{"formula": "YScN2", "sg": "Pbca, orthorhombic", "xc": "ML-HSE06", "ΔHf [eV/atom]": -1.78}
{"formula": "ErPdB4", "sg": "Pbam", "case": "(041) surface", "xc": "ML-r²SCAN", "work function φ [eV]": 4.20}